Estimated by a model fitted to DFT

[ML-estimated HSE06] rutile stannic oxide, W_Sn-Naᵢ associate: complex binding energy (neutral defects, positive = bound) = 0.14 eV